None of the values below was calculated or measured; each is a machine-learned estimate of what the named method would yield. Some random noise has been added.

Using surrogate r²SCAN, we find that the segregation energy (final minus initial energy as the dopant leaves the semiconductor interior for the best interface site) for cobalt at an interstitial site at the plane of contact between Fe$_3$Si and Si(111) (remark: an idealized interface) is about -3.2 eV.
Density functional theory with surrogate r²SCAN puts the interfacial segregation energy for one selenium atom in place of a host Si atom located at the SiGe(001)/VGe$_2$ boundary (remark: an idealized interface) at about -2.03 eV.
Surrogate r²SCAN predicts the segregation energy (dopant energy at the best interface site minus that inside the semiconductor) for a substitutional boron atom in the interfacial region of Pt$_2$Ga$_3$/Si(111) (remark: an idealized interface) to be -0.10 eV.
Note that the surrogate r²SCAN segregation energy (final minus initial energy as the dopant leaves the semiconductor interior for the best interface site) for one boron atom in place of a host Si atom placed at the ScAl$_3$ (Cu3Au type)-on-Si(110) interface (remark: an idealized interface) is -1.1 eV.
Using surrogate r²SCAN, we find that the segregation energy per atom (most stable interface position minus a position inside the semiconductor) for an interface between Pt$_2$Sn$_3$ (relaxed from COD 1522860) and Si(001) containing an interstitial nickel atom (remark: an idealized interface) is -1.19 eV.
The table lists the surrogate r²SCAN segregation energy (minimum dopant energy over interface sites minus its energy within the semiconductor) for one lithium atom in an interstitial position at the Ru/Si(110) interface (remark: an idealized interface) as -0.50 eV.
Surrogate r²SCAN puts the segregation energy per atom (most stable interface position minus a position inside the semiconductor) for substitutional beryllium on the Ge site at the interface of NbNi$_3$ on Ge(111) (remark: an idealized interface) at -0.6 eV.
With surrogate r²SCAN, the dopant segregation energy (best interface site relative to the semiconductor interior, negative if the interface is preferred) for sulfur at an interstitial site at an interface site in the CuAl$_2$ (relaxed from COD 9012196)/Si(001) stack (remark: an idealized interface) is -3.1 eV.
The table lists the surrogate r²SCAN interfacial dopant segregation energy for substitutional sulfur at the boundary between Ge(001) and a film of V$_5$Si$_3$ (remark: an idealized interface) as -3.67 eV.
Surrogate r²SCAN dopant segregation energy for interstitial zirconium at the junction of MoAl$_5$ (relaxed from COD 1522874) and Ge(111) (remark: an idealized interface): -2.5 eV.
